ScHf3Rh4 (space group Pmmm), (013) surface by ML-DFT (r2SCAN) → surface energy 1.68 J/m2
Fe<sub>6</sub>CoPt(221) (space group Pm-3) by ML-DFT (r2SCAN) → surface energy 2.39 J/m2